formula, space group, case, functional, result
Hg₂GeTe₄, "P2/c, no. 13", -, ML-DFT-HSE06, estimated VBM–CBM gap 0.74 eV
strontium orthosilicate, "P2₁/m, no. 11", (101̄) surface plane, ML-DFT-r2SCAN, E_surf 0.64 J/m^2